Learned estimates of DFT results for real and hypothetical materials (not simulated directly).

ML-r2SCAN run on Ba4Ca3ZnInCo2 [I-4m2] finished: reflectance at a wavelength of 650 nm = 57.3 %